Neural-network predictions for known or invented materials.

We ran ML-DFT-r2SCAN on orthorhombic BIn2Pd4SiSr2 (Amm2) and found that its estimated band gap is 0.00 eV.
We ran ML-DFT-r2SCAN on Mn16Al3Se9F8 (P2/m) and found that its plasma frequency is 1.06 eV.
We ran an ML model of a dielectric-dependent hybrid + SOC on BaTiO3/NaSbO3 on K0.5Ag0.5SbO3(001) (remark: this method failed a lab check) and found that its electron barrier from the first layer into the second is -0.97 eV.
When Rh(111)/ML PtTe2 is calculated with ML-r2SCAN+rVV10 with HSE06 band edges (remark: this method failed a lab check), the electron barrier is 1.06 eV.
When monoclinic Ba2N6Si2Sr3 (C2/c) is calculated with ML-DFT-r2SCAN, the electronic permittivity by r2SCAN is 5.30.
When a-Si0.7Zn0.3O1.7 deposited on GaN is calculated with ML-r2SCAN with hybrid band edges (remark: a learned potential made the glass; this method failed a lab check), the electron barrier is 2.64 eV.
We ran ML-r2SCAN+rVV10 on CuZn(110) on YOF(0001) (rhombohedral oxyfluoride structure) (remark: this method failed a lab check) and found that its work of separation is 0.38 J/m².
We ran ML-HSE06 + SOC on the Al0.5Ga0.5P–AlAs0.25P0.75 heterointerface, coherently strained to (110)-oriented GaAs0.25P0.75 (remark: this method failed a lab check) and found that its hole barrier from the first layer into the second is 0.12 eV.
We ran ML-r2SCAN+D3 on amorphous Sb9As9Si5S63Se14 (remark: a learned potential made the glass) and found that its formation energy is -0.10 eV/atom.
When a-Ga11Ge15Te74 is calculated with ML-r2SCAN with HSE06's shift (remark: a learned potential made the glass; this method failed a lab check), the estimated Tauc gap is 0.62 eV.
We ran ML-r2SCAN with HSE06 band edges on Cr_W in hexagonal Mg2O8W3 (P6_3mc) (remark: further charges may be stable) and found that its transition level above valence band (+1/0) is 0.85 eV.
We ran ML-r2SCAN+rVV10 on the (20-1) surface plane of monoclinic PdSe4V (C2/m) and found that its surface energy is 0.25 J/m2.
When the Ba(110)/wolframite-structured InTaO4(010) interface is calculated with ML-r2SCAN+rVV10 with HSE06 band edges, the electron barrier is 1.11 eV.
We ran ML-DFT-r2SCAN on orthorhombic Hg2LaRh (Cmcm) and found that its bulk modulus is 82 GPa.
We ran ML-DFT-r2SCAN on neutral V_O in monoclinic MoO8W2Y (P2/c) (O-rich limit) and found that its formation energy is 5.14 eV.
We ran ML-DFT-r2SCAN on hexagonal CuInTm (P-62m) and found that its shear modulus is 47.6 GPa.